{"compound": "Ti7As4", "space_group": "C2/m", "method": "ML-DFT (PBEsol)", "bulk modulus [GPa]": 146}
{"compound": "InAlN2", "space_group": "Pna21", "system": "Mg(In) center", "method": "ML-r²SCAN with HSE06 band edges", "remark": "further charges may be stable", "transition level above valence band (0/-1) [eV]": 0.60}
{"compound": "La2Y6GaCo12Se15", "space_group": "C2/m", "method": "ML-DFT (r2SCAN)", "predicted band gap [eV]": 0.00}
{"compound": "PbSc7I12", "space_group": "R-3", "system": "(11-20) surface, from the bulk band edges", "method": "ML-hybrid DFT (HSE06)", "ionization energy [eV]": 4.24}
{"compound": "Li2GdScF8", "space_group": "I-4", "system": "(1 0 0)-oriented surface, from the bulk band edges", "method": "ML-DFT (r2SCAN)", "ionization energy [eV]": 9.47}
{"compound": "Ba2AlSbO6", "space_group": "P63/m", "system": "(0001)-oriented surface, from the bulk band edges", "method": "ML-DFT (r2SCAN)", "ionization energy [eV]": 4.69}
{"compound": "Mg4CuO5", "space_group": "C2/m", "system": "(1 0 1)-oriented surface, from the bulk band edges", "method": "ML-DFT (r2SCAN)", "ionization energy [eV]": 4.20}
{"compound": "Li3CuGa4S8", "space_group": "P-4", "system": "Ga(S) center", "method": "ML-r²SCAN with HSE06 band edges", "remark": "further charges may be stable", "transition level above valence band (0/-1) [eV]": 2.23}
{"compound": "PdUSe3", "space_group": "Pnma", "method": "ML-DFT (r2SCAN)", "plasma energy in r2SCAN [eV]": 0.53}
{"compound": "GeC2Br2", "space_group": "P-3m1", "method": "ML-DFT (r2SCAN)", "bulk modulus [GPa]": 30.7}
{"compound": "Cd4HoO(BO3)3", "space_group": "Cm", "method": "ML-hybrid DFT (HSE06)", "electronic permittivity": 3.37}
{"compound": "La2Ag3Ni", "space_group": "Pmm2", "method": "ML-DFT (r2SCAN)", "shear modulus [GPa]": 14.4}
{"compound": "amorphous Ga–Ge–Si–Se (10 at.% Ga, 51 at.% Ge, 13 at.% Si and 26 at.% Se)", "method": "ML-hybrid DFT (HSE06)", "remark": "a learned potential made the glass", "predicted gap without tail states [eV]": 1.73}
{"compound": "Ca4Ag10Ge3As7", "space_group": "P-3m1", "system": "(0001)-oriented surface", "method": "an ML model of the study of adsorption in HSE06 (starting from r²SCAN's structures)", "adsorption energy of H by HSE06 [eV]": -0.01}
{"compound": "interface of InAlP (In content 68.75%) with Al0.8125Ga0.1875As0.6875Sb0.3125 on a (001) AlAs0.6875Sb0.3125 substrate", "method": "ML-HSE06 + spin-orbit coupling", "remark": "this method failed a lab check", "electron barrier from the first layer into the second [eV]": 0.15}
{"compound": "vanadium(110)/potassium chloride (001) interface", "method": "ML-r²SCAN+rVV10 with HSE06 band edges", "electron barrier [eV]": 1.43}
{"compound": "La9In3C2", "space_group": "P4/mmm", "system": "(1 1 0)-oriented surface", "method": "ML-DFT (r2SCAN)", "work function [eV]": 2.47}
{"compound": "amorphous ITZO (In:Zn:Sn = 39:34:27)", "method": "ML-r²SCAN+rVV10", "remark": "a learned potential made the glass", "formation energy [eV/atom]": -1.71}
{"compound": "SrCa2N2", "space_group": "Ibca", "system": "V(Sr)× center, Sr-rich", "method": "ML-DFT (r2SCAN)", "formation energy [eV]": 3.78}
{"compound": "Pb4Mg3GeO12", "space_group": "R3m", "method": "ML-hybrid DFT (HSE06)", "electronic permittivity": 4.85}
{"compound": "YICl2", "space_group": "C2/m", "system": "(2 0 -1)-oriented surface", "method": "ML-r²SCAN+rVV10", "ionization energy [eV]": 7.34}
{"compound": "Hf2Ge3", "space_group": "Fmmm", "system": "(0 1 2)-oriented surface", "method": "ML-DFT (r2SCAN)", "work function [eV]": 4.33}
{"compound": "Fr2GeS3", "space_group": "P-1", "system": "(101) surface", "method": "ML-DFT (r2SCAN)", "ionization energy [eV]": 4.54}
{"compound": "a-Si0.6Tm0.4O0.72N0.72 gate dielectric on gallium arsenide", "method": "ML-r²SCAN with hybrid band edges", "remark": "a learned potential made the glass; this method failed a lab check; 4f levels left out", "electron barrier [eV]": 2.21}